orthorhombic Pb$_3$O$_4$(110)/trigonal SnS$_2$(0001) interface by ML-r²SCAN+rVV10 (remark: this method failed a lab check) → W$_{sep}$ 0.22 J/m²
SrCrIn2 (Cmcm) by ML-r2SCAN → α$_V$/3 at 300 K 18.2 ppm/°C
C8H8CoN4O2Te2 (P21/c), (101) surface, from the bulk band edges by ML-HSE06 → ionization energy 5.83 eV
CaMg$_2$AsP (P3m1), for T = 300 K by ML-r2SCAN → isotope-pure lattice thermal conductivity (LTC) 6.2 W m-1 K-1
LuCuO$_2$ (R-3m), temperature: 300 by ML-r2SCAN → isotopically pure average lattice thermal conductivity at 300 K (r2SCAN, BTE) 20.8 W m-1 K-1
ZrSi6 (Pmn21) by ML-r2SCAN → predicted band-gap energy 0.00 eV
AgGaTeS (Cc), Zn-for-Ga substitution ($\mathrm{Zn_{Ga}}$) by an ML model of the study of a defect (r²SCAN+rVV10, against HSE06's band edges) (remark: further charges may be stable) → ΔE$_f$ of the defect at midgap under optimal growth conditions for its formation 0.31 eV
cubic RhSi(100)/α-V$_3$S(100) interface, lattice match 3 by ML-r²SCAN+rVV10 (remark: this method failed a lab check) → W$_{sep}$ 3.22 J/m²
Ba2CeF8 (Imm2, no. 44) by ML-r²SCAN and HSE06 → static dielectric constant κ 12.3
Ba$_6$CaMg$_4$Ge$_2$Rh$_3$ (Imma) by ML-r2SCAN → ω$_p$ 1.97 eV
non-crystalline silicon scandium oxynitride (Si$_{0.94}$Sc$_{0.06}$O$_{1.068}$N$_{0.601}$) by ML-r2SCAN (remark: a learned potential made the glass) → formation energy per atom -2.18 eV/atom
Ca$_3$Be$_2$Si$_4$ (P-62m), (11-20)-oriented surface by ML-BEEF-vdW, on RPBE's structures → CO adsorption energy (BEEF-vdW) -1.25 eV
K$_2$Cu$_3$S$_2$Cl (R-3m) by ML-HSE06 → predicted band-gap energy 2.78 eV
TiAl(101) on MoN(10−11) (δ-MoN structure) by ML-r²SCAN+rVV10 (remark: this method failed a lab check) → W$_{sep}$ 4.08 J/m²
In$_2$Ga$_2$GeO$_5$N$_2$ (P6$_3$mc), (11-20)-oriented surface by ML-r2SCAN → ionization energy 6.05 eV
Na$_2$Tl$_4$GaSe$_2$F$_{17}$ (P4$_2$nm) by ML-r2SCAN → conduction-band effective mass 3.6 m_0
Cu$_3$VS$_4$ (P-43m), F-for-S substitution ($\mathrm{F_{S}}$) by ML-r²SCAN with HSE06 band edges (remark: further charges may be stable) → (+/0) level relative to the valence band maximum 0.66 eV
Rh(001)/C(110) (diamond type) by ML-r²SCAN+rVV10 with HSE06 band edges → φ$_{Bn}$ 4.10 eV
CuCdSnGeSiAs$_5$ (P1), vanadium-for-Sn substitution by ML-r²SCAN with HSE06 band edges (remark: further charges may be stable) → acceptor ionization energy (0/−) 0.24 eV
MnSn7O16 (Immm), (001) surface, from the bulk band edges by ML-HSE06 → ionization energy 8.60 eV
rhombohedral LiTaO$_3$(11-20) contacted by face-centered cubic Pt(111) by ML-r²SCAN+rVV10 with HSE06 band edges (remark: this method failed a lab check) → φ$_{Bn}$ 2.03 eV
CaLa4Ni3Ru (C2/m) by ML-PBEsol with spin–orbit coupling → bulk resistivity at room temperature 81 μΩ-cm
LaAl$_{0.5}$Sc$_{0.5}$O$_3$/KTa$_{0.25}$Nb$_{0.75}$O$_3$ heterojunction grown on LaAl$_{0.5}$Ga$_{0.5}$O$_3$(001) by an ML model of a dielectric-dependent hybrid with spin–orbit coupling (remark: this method failed a lab check) → conduction band discontinuity ΔE$_c$ (positive if higher in KTa$_{0.25}$Nb$_{0.75}$O$_3$) -3.36 eV
cubic TaC(100)/hexagonal InGaO$_3$(0001) interface by ML-r²SCAN+rVV10 (remark: this method failed a lab check) → W$_{sep}$ 1.67 J/m²